About these data: all values are estimated by a machine-learned model of the named method and are neither calculated nor measured. Some random noise has been added.

ML-estimated DFT-r2SCAN puts the interfacial segregation energy (energy at the preferred interface site, taking the semiconductor interior as zero) for Be at a site normally held by Si at the boundary between Si (110) and a film of RhSi (remark: an idealized interface) at -2.55 eV.
In the case of one Sc atom in an interstitial position at the plane of contact between HfRh3 (relaxed from COD 1537856) and Si (110) (remark: an idealized interface), the segregation energy (best interface site versus semiconductor bulk, negative values favour pile-up) from ML-estimated DFT-r2SCAN is about -3.3 eV.
For Si on the Ge sublattice sitting between the CoSi2 film and the Ge (001) surface (remark: an idealized interface), the dopant segregation energy (best interface site relative to the semiconductor interior, negative if the interface is preferred) expected from ML-estimated DFT-r2SCAN is about 0.1 eV.
Q: What is the ML-estimated DFT-r2SCAN segregation energy (best interface site versus semiconductor bulk, negative values favour pile-up) for one B atom in an interstitial position at the Pd2Ge/Si (111) interface (remark: an idealized interface)? A: -2.55 eV.
For In on the Si sublattice sitting between the Rh2Sn (relaxed from COD 1522864) film and the Si (111) surface (remark: an idealized interface), we find the ML-estimated DFT-r2SCAN minimum segregation energy (interface minus semiconductor interior, at the most favourable site) to be -1.50 eV.
The ML-estimated DFT-r2SCAN functional places the energy of segregation (dopant at the optimal interface site minus dopant in the semiconductor) for the Zn-on-Si substitution sitting between the YSi (CrB type) film and the SiGe (110) surface (remark: an idealized interface) at about -0.76 eV.
ML-estimated DFT-r2SCAN predicts the interfacial segregation energy (energy at the preferred interface site, taking the semiconductor interior as zero) for N substituting for Ge at the interface that Ge (111) forms with PdSi (remark: an idealized interface) to be -2.0 eV.
Evaluating the dopant segregation energy for an extra Al atom between lattice sites placed at the Pt-on-Si (110) interface (remark: an idealized interface) with ML-estimated DFT-r2SCAN gives -1.73 eV.
As for the O_i defect in the interfacial region of Zn/SiGe (110) (remark: an idealized interface), the segregation energy per dopant atom with ML-estimated DFT-r2SCAN comes out at -0.80 eV.
Modelling a single Pt interstitial at the boundary between Ge (001) and a film of Ta (bcc) (remark: an idealized interface) with ML-estimated DFT-r2SCAN, one finds that the segregation energy (negative when the best interface site is more stable than a site inside the semiconductor) is about -2.0 eV.
This section concerns B on the Si sublattice at the interface between ErAu and Si (111) (remark: an idealized interface), whose interfacial dopant segregation energy in ML-estimated DFT-r2SCAN is -0.9 eV.
ML-estimated DFT-r2SCAN puts the bulk-to-interface segregation energy for substitutional B on the Si site at the plane of contact between PdAs2 (relaxed from COD 9012346) and Si (001) (remark: an idealized interface) at -0.6 eV.
For reference, the ML-estimated DFT-r2SCAN segregation energy (minimum dopant energy over interface sites minus its energy within the semiconductor) for one Cl atom in an interstitial position where Mo meets Si (111) (remark: an idealized interface) is about -1.51 eV.
With the ML-estimated DFT-r2SCAN functional, the segregation energy (minimum dopant energy over interface sites minus its energy within the semiconductor) for one Zn atom in place of a host Si atom at the interface that Si (110) forms with PtGe2 (remark: an idealized interface) works out to -1.8 eV.
Note on the Re/Si (001) heterointerface hosting Ga occupying one Si site (remark: an idealized interface): segregation energy (final minus initial energy as the dopant leaves the semiconductor interior for the best interface site) with ML-estimated DFT-r2SCAN is -1.1 eV.
When the Nb3Rh/Si (001) heterointerface hosting a single B interstitial (remark: an idealized interface) is treated with ML-estimated DFT-r2SCAN, the best-site segregation energy is about -2.48 eV.
